{"formula": "β-In0.25Ga1.75O3/β-AlGaO3 on β-Al0.75Ga1.25O3(−201)", "xc": "an ML model of a dielectric-dependent hybrid + SOC", "remark": "this method failed a lab check", "conduction band offset of β-AlGaO3 with respect to β-In0.25Ga1.75O3 [eV]": 0.97}
{"formula": "PbTiO3–PbTi0.5Sn0.5O3 heterointerface, coherently strained to (001)-oriented PbSnO3", "xc": "an ML model of a dielectric-dependent hybrid + SOC", "remark": "this method failed a lab check", "conduction band offset of PbSn0.5Ti0.5O3 with respect to PbTiO3 [eV]": 0.62}
{"formula": "NaNbO3–SrTiO3 heterointerface, coherently strained to (001)-oriented Ba0.5Sr0.5Sn0.25Ti0.75O3", "xc": "an ML model of a dielectric-dependent hybrid + SOC", "remark": "this method failed a lab check", "conduction band offset of SrTiO3 with respect to NaNbO3 [eV]": 0.40}
{"formula": "KTa0.5Nb0.5O3/KTa0.75Sb0.25O3 on NdGaO3(001)", "xc": "an ML model of a dielectric-dependent hybrid + SOC", "remark": "this method failed a lab check", "conduction band offset of KTa0.75Sb0.25O3 with respect to KTa0.5Nb0.5O3 [eV]": 0.68}
{"formula": "YInO3–LaScO3 heterointerface, coherently strained to (001)-oriented SrTiO3", "xc": "an ML model of a dielectric-dependent hybrid + SOC", "remark": "this method failed a lab check", "conduction band offset of LaScO3 with respect to YInO3 [eV]": 1.14}
{"formula": "LaScO3–NaNbO3 heterointerface, coherently strained to (001)-oriented NdScO3", "xc": "an ML model of a dielectric-dependent hybrid + SOC", "remark": "this method failed a lab check", "conduction band offset of NaNbO3 with respect to LaScO3 [eV]": -2.94}
{"formula": "β-Ga1.5In0.5O3–β-Ga2O3 heterointerface, coherently strained to (010)-oriented β-Al1.25Ga0.75O3", "xc": "an ML model of a dielectric-dependent hybrid + SOC", "remark": "this method failed a lab check", "conduction band offset of β-Ga2O3 with respect to β-In0.5Ga1.5O3 [eV]": 0.61}
{"formula": "BaSnO3–KTaO3 heterointerface, coherently strained to (001)-oriented SrTiO3", "xc": "an ML model of a dielectric-dependent hybrid + SOC", "remark": "this method failed a lab check", "conduction band offset of KTaO3 with respect to BaSnO3 [eV]": 0.27}